1. a-Ta0.63Si0.32Mg0.05O2.265: ML-r2SCAN (remark: a learned potential made the glass) E_form -2.93 eV per atom
2. Sc2Cr2SiGeH4 (P-62m, No. 189): ML-r2SCAN ρ(300 K) 60 uOhm cm